Estimates, from a fitted model

For each compound: ML-estimated average volume per atom [Å³ per atom]; ML-estimated formation energy [eV/atom]
DyU2: 24.6 -0.01
Th3Ge2Pd2: 23.0 -0.97
UIn2Ru: 21.3 -0.32
NpH2As2NO8: 13.13 -1.63
rock-salt MgPo: 32.5 -0.77
BaMgO8U2: 14.06 -3.34
PuCu4: 15.24 -0.11
MgNa2O32Th3W8: 13.37 -2.66
KPr0.2U1.8O6: 16.00 -3.21
CoThC4O4Cl3: 20.6 -1.34
Th3NdBi2: 31.0 -0.67